ML estimates for known or invented materials (not first-principles results).

arsenic triiodide (AsI3) [R-3, No. 148] by ML-r²SCAN+rVV10 (remark: without LO-TO splitting) -> highest Γ-point phonon frequency 203 cm-1
amorphous Sb13Te47Se40 by ML-r²SCAN+rVV10 (remark: a learned potential made the glass) -> modulus of elasticity in tension 18 GPa
CaNbSbO6 [P-31c, No. 163], (10-12) surface plane by ML-DFT (r2SCAN) -> E_vac − E_VBM 7.2 eV
In4SnO4 [Pa-3, No. 205] by ML-DFT (r2SCAN) (remark: without LO-TO splitting) -> highest Γ-point phonon frequency 549 cm-1
crystalline HfRuC2/Al2O3 interface by ML-DFT (r2SCAN) (remark: a learned potential made the glass) -> work of adhesion Wad for rigid separation 1.5 J m-2
YAu2Ga3 [C2/m, No. 12], Au_Ga + Ga_Au antisite pair, charge: 0 by ML-DFT (r2SCAN) -> swap energy ΔE_swap for two nearby atoms 0.3 eV
Co (0001)/KTaO3 (110) interface by ML-r²SCAN+rVV10 with HSE06 band edges -> Schottky barrier to the conduction band -0.3 eV
Li3Ca(CO3)(PO4) [P21/m] by ML-DFT (r2SCAN) -> me* 0.7 m0
C10H10CuN4O6 [P2_1/c, No. 14] by ML-r²SCAN+rVV10 -> me* 21 m0
amorphous SiO2/HfO2 with a mixed-oxide dipole layer (75% V, 25% B) by ML-DFT (r2SCAN) (remark: a learned potential made the glass; this method failed a lab check; the HfO2 is largely crystalline) -> shift in threshold voltage -0.21 V
CuPt2S3 [P4_12_12, No. 92], V_Cu center, under the most favorable growth conditions for the defect by ML-r²SCAN with HSE06 band edges (remark: further charges may be stable) -> defect formation energy with EF halfway between the VBM and CBM 0.4 eV
amorphous As86Ti14 oxide by ML-DFT (r2SCAN) (remark: a learned potential made the glass) -> energy of formation -2.0 eV atom⁻¹